According to ML-r2SCAN+rVV10, the HfSiS/ML MoSi2N4 contact has an ideal work of separation (unrelaxed) of 0.3 J/m^2.

According to ML-r2SCAN+rVV10, the NbSe2/ML WS2 contact has an ideal work of separation (unrelaxed) of 0.3 J/m^2.

According to ML-r2SCAN+rVV10, the NiTe2/ML WSi2N4 contact has an ideal work of separation (unrelaxed) of 0.3 J/m^2.

At the ML-r2SCAN+rVV10 level, the Co (0001)/ML WSi2N4 contact shows an ideal work of separation (unrelaxed) of 0.5 J/m^2.

At the ML-r2SCAN+rVV10 level, the PtTe2/ML WSSe (S side down) contact shows an ideal work of separation (unrelaxed) of 0.3 J/m^2.

At the ML-r2SCAN+rVV10 level, monolayer WSSe (Se side down) on IrTe2 shows an ideal work of separation (unrelaxed) of 0.3 J/m^2.

At the ML-r2SCAN+rVV10 level, the Cd (0001)/ML SnS2 contact shows an ideal work of separation (unrelaxed) of 0.5 J/m^2.

At the ML-r2SCAN+rVV10 level, the Al (100)/ML WSSe (S side down) contact shows an ideal work of separation (unrelaxed) of 0.4 J/m^2.

According to ML-r2SCAN+rVV10, the Pb (100)/ML antimonene contact has an ideal work of separation (unrelaxed) of 0.4 J/m^2.

According to ML-r2SCAN+rVV10, the Nb2CS2/ML GeS contact has an ideal work of separation (unrelaxed) of 0.3 J/m^2.

According to ML-r2SCAN+rVV10, the RuAl (110)/ML InSe contact has an ideal work of separation (unrelaxed) of 2.5 J/m^2.

At the ML-r2SCAN+rVV10 level, monolayer GaS on Sn(100) shows an ideal work of separation (unrelaxed) of 0.3 J/m^2.

At the ML-r2SCAN+rVV10 level, the Nb (110)/ML MoTe2 contact shows an ideal work of separation (unrelaxed) of 1.5 J/m^2.

According to ML-r2SCAN+rVV10, the AuIn2 (111)/ML BiOCl contact has an ideal work of separation (unrelaxed) of 0.3 J/m^2.

According to ML-r2SCAN+rVV10, the HfTe2/ML InSe contact has an ideal work of separation (unrelaxed) of 0.3 J/m^2.

At the ML-r2SCAN+rVV10 level, the VS2/ML Bi2Se3 contact shows an ideal work of separation (unrelaxed) of 0.3 J/m^2.

At the ML-r2SCAN+rVV10 level, monolayer MoSi2N4 on As(0001) shows an ideal work of separation (unrelaxed) of 0.3 J/m^2.

According to ML-r2SCAN+rVV10, monolayer WSe2 on MoSi2(110) has an ideal work of separation (unrelaxed) of 0.6 J/m^2.

At the ML-r2SCAN+rVV10 level, the Sb (01-12)/ML BiOI contact shows an ideal work of separation (unrelaxed) of 0.3 J/m^2.

At the ML-r2SCAN+rVV10 level, the VS2/ML h-BN contact shows an ideal work of separation (unrelaxed) of 0.3 J/m^2.

According to ML-r2SCAN+rVV10, the In (101)/ML BiOBr contact has an ideal work of separation (unrelaxed) of 0.3 J/m^2.

According to ML-r2SCAN+rVV10, monolayer PtS2 on NbN(100) has an ideal work of separation (unrelaxed) of 2.0 J/m^2.

According to ML-r2SCAN+rVV10, monolayer WSe2 on ZrSiS has an ideal work of separation (unrelaxed) of 0.3 J/m^2.

At the ML-r2SCAN+rVV10 level, the Re (10-10)/ML BiOBr contact shows an ideal work of separation (unrelaxed) of 0.6 J/m^2.

At the ML-r2SCAN+rVV10 level, monolayer GaS on HfC(100) shows an ideal work of separation (unrelaxed) of 0.5 J/m^2.

At the ML-r2SCAN+rVV10 level, monolayer SnS2 on In(001) shows an ideal work of separation (unrelaxed) of 0.9 J/m^2.

At the ML-r2SCAN+rVV10 level, monolayer ZrS2 on Y(0001) shows an ideal work of separation (unrelaxed) of 3.0 J/m^2.

At the ML-r2SCAN+rVV10 level, the TiSe2/ML MoTe2 contact shows an ideal work of separation (unrelaxed) of 0.3 J/m^2.

At the ML-r2SCAN+rVV10 level, the Pt (100)/ML PbI2 contact shows an ideal work of separation (unrelaxed) of 1.5 J/m^2.

At the ML-r2SCAN+rVV10 level, the VN (100)/ML SnS contact shows an ideal work of separation (unrelaxed) of 0.7 J/m^2.

At the ML-r2SCAN+rVV10 level, monolayer WSi2N4 on Sn(101) shows an ideal work of separation (unrelaxed) of 0.3 J/m^2.

At the ML-r2SCAN+rVV10 level, the Td-WTe2/ML MoSi2N4 contact shows an ideal work of separation (unrelaxed) of 0.3 J/m^2.